Learned estimates of DFT results for materials that may not exist:

Task: estimate the ML-r2SCAN+rVV10 result for La5Hf2ScGa7Te4 (space group P-6m2).
Answer: wavelength (dip in reflectance) 510 nm

Q: What does ML-DFT (r2SCAN) give for trigonal Al3GeTe2 (space group P3m1, trigonal) (300 K)?
A: The frequency below which heat is carried (50%) is 48.6 cm-1.

Task: estimate the ML-r2SCAN+rVV10 with HSE06 band edges result for a hydrogen interstitial in spinel Er2MgSe4 (growth conditions giving the lowest defect formation energy) (remark: further charges may be stable).
Answer: formation energy with Fermi level at valence band top (charge -1) 3.37 eV

Task: estimate the ML-DFT (r2SCAN) result for orthorhombic Zr15Co12Ag2IrRh6 (space group Immm, orthorhombic).
Answer: reflectance (550 nm) 52.4 %

Q: What does ML-DFT (r2SCAN) give for orthorhombic Sr15La15Al2Zn9Pt3 (space group Imm2, orthorhombic)?
A: The Poisson ratio is 0.291.

Q: What does ML-r2SCAN shifted to the HSE06 gap + spin-orbit coupling give for orthorhombic TlAgV2Br4 (space group I222, orthorhombic)?
A: The birefringence at 589 nm is 0.071.

Task: estimate the ML-r2SCAN+rVV10 shifted to the HSE06 gap result for triclinic Ga10H13NO6 (space group P1, triclinic).
Answer: Abbe number 22.3

Q: What does ML-DFT (r2SCAN) give for orthorhombic K2FeTe2 (space group Ibam, orthorhombic)?
A: The hole density of states mass is 11.6 m_e.

Q: What does ML-DFT (r2SCAN) give for trigonal ordered K0.5Na0.5BH4 (space group P3m1, trigonal)?
A: The electron mass (along c) is 0.88 m_e.

Task: estimate the ML-DFT (r2SCAN) result for tetragonal Rb2PdH4 (space group P4_2/mnm, tetragonal).
Answer: hole Frohlich coupling 18.5

Q: What does ML-r2SCAN+U give for CoGaF3 (space group C2221)?
A: The Young's modulus is 54 GPa.

Task: estimate the ML-r2SCAN+rVV10 result for monoclinic BaAu2SiSb (space group P2_1/m, monoclinic).
Answer: elastic constant (C33) 111 GPa

Task: estimate the ML-DFT (r2SCAN) result for tetragonal Ga3O4F (space group P4_2/mnm, tetragonal).
Answer: elastic constant (C66) 113.2 GPa

Q: What does ML-hybrid DFT (HSE06) give for triclinic CaPuMnSi2Ge2O12 (space group P-1, triclinic)?
A: The predicted least direct gap is 2.43 eV.

Q: What does ML-r2SCAN+rVV10 shifted to the HSE06 gap give for triclinic C18F14CuO8 (space group P-1, triclinic)?
A: The Abbe number is 23.9.

Q: What does ML-r2SCAN shifted to the HSE06 gap give for Y2ZrS5 (space group Pnma)?
A: The predicted onset above band gap is 0.505 eV.